crystal & space group & system & method & surface energy [J/m²] \\
\hline
Rb$_{5}$ClF$_{4}$ & C2/m & (31$\bar{2}$)-oriented surface & ML-r2SCAN & 0.20 \\